Approximate values from a learned model (not simulated directly):

- PdNb on an amorphous ZrO₂ substrate: ML-r²SCAN (remark: a learned potential made the glass) unrelaxed work of separation 2.43 J/m2
- largely disordered Au₃La on an amorphous HfO₂ substrate: ML-r²SCAN (remark: a learned potential made the glass) unrelaxed work of separation 2.46 J/m2
- TcAl on an amorphous Al₂O₃ substrate: ML-r²SCAN (remark: a learned potential made the glass) unrelaxed work of separation 1.75 J/m2
- crystalline PdRe on an amorphous HfO₂ substrate: ML-r²SCAN (remark: a learned potential made the glass) unrelaxed work of separation 1.93 J/m2